Machine-learning estimates, not calculations

We ran ML-estimated r2SCAN+rVV10 on P4/nmm Ta2Se(001) on R-3c Ga2O3(10-11) (remark: this method failed a lab check: work of separation) and found that its work of separation is 0.6 J/m².

We ran ML-estimated r2SCAN+rVV10 on I4/mmm Pt2Si(101) on Pm-3m Ti3InN(111) and found that its work of separation is 3.7 J/m².

We ran ML-estimated r2SCAN+rVV10 on I41md TaAs(103) on Pnma NiGe(101) and found that its work of separation is 2.4 J/m².

We ran ML-estimated r2SCAN+rVV10 on a film of TiRu(100) on BaAgP(0001) (remark: this method failed a lab check: work of separation) and found that its work of separation is 1.1 J/m².

When P4/mmm MnAl(001) on Fm-3m Fe3Si(100) is calculated with ML-estimated r2SCAN+rVV10, the work of separation is 6 J/m².

When Re(0001)/La-terminated La$_2$SiO$_5$(010) is calculated with ML-estimated r2SCAN+rVV10 (remark: this method failed a lab check: a work of adhesion's change between two substrates), the work of separation is 1.2 J/m².

We ran ML-estimated r2SCAN+rVV10 on a film of hexagonal Co(0001) on LuNiSb(110) (remark: this method failed a lab check: work of separation) and found that its work of separation is 2.9 J/m².

We ran ML-estimated r2SCAN+rVV10 on Pm-3m MgAg(100) on Fd-3m Bi2Ru2O7(100) and found that its work of separation is 3.2 J/m².

We ran ML-estimated r2SCAN+rVV10 on a film of Pd(100) on ScF$_3$(100) (remark: this method failed a lab check: work of separation) and found that its work of separation is 0.6 J/m².

We ran ML-estimated r2SCAN+rVV10 on Immm Nb3B4(001) on Pnma GaO2H(100) (remark: this method failed a lab check: work of separation) and found that its work of separation is 1.9 J/m².

When a film of PdGa(110) on MgNb$_2$O$_6$(010) is calculated with ML-estimated r2SCAN+rVV10 (remark: this method failed a lab check: work of separation), the work of separation is 1 J/m².

When a film of CoGa$_3$(100) on TiTc(110) is calculated with ML-estimated r2SCAN+rVV10, the work of separation is 3.7 J/m².

When a film of tetragonal MoO$_2$(101) on SnWO$_4$(010) is calculated with ML-estimated r2SCAN+rVV10 (remark: this method failed a lab check: work of separation), the work of separation is 1.2 J/m².

We ran ML-estimated r2SCAN+rVV10 on a film of ZrN(100) on Pd$_3$S(111) and found that its work of separation is 2.8 J/m².

We ran ML-estimated r2SCAN+rVV10 on a film of Ho(10$\bar{1}$1) on RbDyO$_2$(10$\bar{1}$1) (remark: this method failed a lab check: work of separation) and found that its work of separation is 1.5 J/m².

When a film of RbAgO(110) on CaMg$_2$Sb$_2$(10$\bar{1}$1) is calculated with ML-estimated r2SCAN+rVV10, the work of separation is 0.6 J/m².

We ran ML-estimated r2SCAN+rVV10 on Pm-3m Cu3Au(111) on P6/mmm HfB2(10-11) and found that its work of separation is 3.2 J/m².

We ran ML-estimated r2SCAN+rVV10 on a film of In(110) on CdZnTe$_2$(100) [zincblende (110)] (remark: this method failed a lab check: work of separation) and found that its work of separation is 0.5 J/m².

When a film of TiB$_2$(10$\bar{1}$1) on LaCu$_2$(10$\bar{1}$0) is calculated with ML-estimated r2SCAN+rVV10, the work of separation is 3.1 J/m².

We ran ML-estimated r2SCAN+rVV10 on F-43m ZnSe(110) on Pnnm RuAs2(001) and found that its work of separation is 1.1 J/m².

When a film of Sn(101) on Ba$_2$ZnSb$_2$(110) is calculated with ML-estimated r2SCAN+rVV10 (remark: this method failed a lab check: work of separation), the work of separation is 0.8 J/m².

We ran ML-estimated r2SCAN+rVV10 on Co(0001)/Ta$_2$O$_5$(110) (remark: this method failed a lab check: a work of adhesion's change between two substrates) and found that its work of separation is 1.2 J/m².

We ran ML-estimated r2SCAN+rVV10 on a film of TiSi(001) on NdCd(110) and found that its work of separation is 2.2 J/m².

When a film of Y$_2$BiO$_2$(103) on ScSi(010) is calculated with ML-estimated r2SCAN+rVV10, the work of separation is 1.4 J/m².

We ran ML-estimated r2SCAN+rVV10 on a film of LaMg$_2$(111) on t-HfO$_2$(101) (remark: this method failed a lab check: work of separation) and found that its work of separation is 1.5 J/m².

When Pna21 ZnCl2(010) on Fm-3m Ar(110) is calculated with ML-estimated r2SCAN+rVV10, the work of separation is 0.1 J/m².

We ran ML-estimated r2SCAN+rVV10 on a film of Pt(111) on rhombohedral InSe(0001) (remark: this method failed a lab check: work of separation) and found that its work of separation is 0.9 J/m².

When Al(111) on Ni2B(101) (CuAl2 structure) is calculated with ML-estimated r2SCAN+rVV10 (remark: this method has passed no lab check, and failed one on pairs that react), the work of separation is 4.1 J/m².

We ran ML-estimated r2SCAN+rVV10 on a film of Cr$_2$AlC(0001) on Ta(110) and found that its work of separation is 5.6 J/m².

When a film of Ta$_2$C(0001) on Cs(110) is calculated with ML-estimated r2SCAN+rVV10, the work of separation is 0.9 J/m².

We ran ML-estimated r2SCAN+rVV10 on Fm-3m PtSn2(110) on Pm-3m CoGa(110) and found that its work of separation is 2 J/m².

When a film of LaMg(111) on ZrIr$_3$(111) is calculated with ML-estimated r2SCAN+rVV10, the work of separation is 3.7 J/m².